Estimates for ideal, clean interfaces

- orthorhombic Ag2BaSnSe4 (001) on a cubic C (110) substrate: ML-predicted r2SCAN+rVV10 work per unit area to separate the interface into two free surfaces 1.26 J m⁻²
- Pm-3m VIr3(110) on P42/mnm IrO2(110): ML-predicted r2SCAN+rVV10 work per unit area to separate the interface into two free surfaces 3.48 J m⁻²
- cubic YbIn (111) on a hexagonal TaSi2 (10-11) substrate: ML-predicted r2SCAN+rVV10 work per unit area to separate the interface into two free surfaces 2.42 J m⁻²
- Ima2 Ba2In2O5(100) on F-43m LiZnP(110): ML-predicted r2SCAN+rVV10 work per unit area to separate the interface into two free surfaces 1.85 J m⁻²
- tetragonal CuAu (110) on a cubic LuRh2 (111) substrate: ML-predicted r2SCAN+rVV10 work per unit area to separate the interface into two free surfaces 3.42 J m⁻²
- monoclinic MoO2 (100) on a trigonal GaPO4 (0001) substrate: ML-predicted r2SCAN+rVV10 (remark: this method failed a lab check: work of separation) work per unit area to separate the interface into two free surfaces 2.05 J m⁻²
- tetragonal Ti3Ge (110) on a cubic Pd (110) substrate: ML-predicted r2SCAN+rVV10 work per unit area to separate the interface into two free surfaces 4.37 J m⁻²
- Al3Sc (111) in contact with V-terminated V2AlC (0001): ML-predicted r2SCAN+rVV10 (remark: this method has passed no lab check, and failed one on pairs that react) reversible work per unit area to separate the interface into two free surfaces 3.92 J m⁻²
- trigonal Ni2In3 (01-11) on a hexagonal Y5Ge3 (10-10) substrate: ML-predicted r2SCAN+rVV10 work per unit area to separate the interface into two free surfaces 2.13 J m⁻²
- tetragonal Hf2Si (001) on a cubic TiW (110) [bcc (110)] substrate: ML-predicted r2SCAN+rVV10 work per unit area to separate the interface into two free surfaces 4.08 J m⁻²
- cubic TaN (100) on a tetragonal Ti5Si4 (001) substrate: ML-predicted r2SCAN+rVV10 work per unit area to separate the interface into two free surfaces 2.69 J m⁻²
- cubic Nb3Sn (100) on a tetragonal V8N (110) substrate: ML-predicted r2SCAN+rVV10 work per unit area to separate the interface into two free surfaces 4.36 J m⁻²
- Y (0001) in contact with Ta2Si (112): ML-predicted r2SCAN+rVV10 (remark: this method has passed no lab check, and failed one on pairs that react) reversible work per unit area to separate the interface into two free surfaces 3.17 J m⁻²
- Pnma Co2Si(100) on P4/nmm ZrS(001): ML-predicted r2SCAN+rVV10 work per unit area to separate the interface into two free surfaces 2.96 J m⁻²
- tetragonal TiAl (101) on an orthorhombic Ga (001) substrate: ML-predicted r2SCAN+rVV10 work per unit area to separate the interface into two free surfaces 2.59 J m⁻²
- Pnma MgB4(101) on Fm-3m Na2Te(111): ML-predicted r2SCAN+rVV10 work per unit area to separate the interface into two free surfaces 0.71 J m⁻²
- orthorhombic Ru5Si3 (110) on a tetragonal ZnGeAs2 (110) substrate: ML-predicted r2SCAN+rVV10 (remark: this method failed a lab check: work of separation) work per unit area to separate the interface into two free surfaces 2.61 J m⁻²
- rhombohedral Mo3Te4 (01-12) on a cubic BaSnO3 (110) substrate: ML-predicted r2SCAN+rVV10 (remark: this method failed a lab check: work of separation) work per unit area to separate the interface into two free surfaces 0.76 J m⁻²
- tetragonal Cu2WS4 (001) on a rhombohedral InF3 (10-14) substrate: ML-predicted r2SCAN+rVV10 work per unit area to separate the interface into two free surfaces 0.37 J m⁻²
- cubic LaSn3 (110) on a cubic HfIr3 (111) substrate: ML-predicted r2SCAN+rVV10 work per unit area to separate the interface into two free surfaces 2.97 J m⁻²
- cubic YbPd (110) on a rhombohedral Bi (0001) substrate: ML-predicted r2SCAN+rVV10 work per unit area to separate the interface into two free surfaces 1.17 J m⁻²
- cubic YP (100) on a hexagonal Mg (0001) substrate: ML-predicted r2SCAN+rVV10 work per unit area to separate the interface into two free surfaces 0.92 J m⁻²
- Fm-3m Ni(110) on F-43m BN(110): ML-predicted r2SCAN+rVV10 (remark: this method failed a lab check: work of separation) work per unit area to separate the interface into two free surfaces 2.55 J m⁻²
- Ca (001) in contact with WSi2 (110): ML-predicted r2SCAN+rVV10 (remark: this method has passed no lab check, and failed one on pairs that react) reversible work per unit area to separate the interface into two free surfaces 2.13 J m⁻²